# Output of a DFT surrogate (not simulated directly)

Crystal	Space group	Functional	Predicted Eg [eV]
LaCo3GeN	P6/mmm	ML-HSE06	0.00
Sr4SbO6	R3	ML-HSE06	1.93
C6H8N2CoO4S	Cmcm	ML-HSE06	3.76
BaYInTe4	R-3m	ML-HSE06	0.84
AcInO3	R3c	ML-HSE06	3.93
BiVSbO6	C2/c	ML-HSE06	2.35
CaZrO3	Cmcm	ML-GW (G0W0 from r²SCAN)	5.71
Na2LiY6Sb3O18	C2/c	ML-HSE06	5.01
ZnBeO2	Pna21	ML-DD-r²SCANH with spin-orbit coupling	6.24
Am2Ni2Sb24O43	P42/mmc	ML-HSE06	1.83
Sr15Sc2Ni7Ir7O46	Pnnm	ML-HSE06	1.03
CuInGe2P4	P-421m	ML-HSE06	0.78
ZnAl6Si4C9	P21/c	ML-HSEsol	2.24
Cs2LuF5	Cmcm	ML-PBE0	8.30
La11InAl20S48	F222	ML-HSE06	3.14
Ba2CaPd3Sb4	P-4m2	ML-HSE06	0.00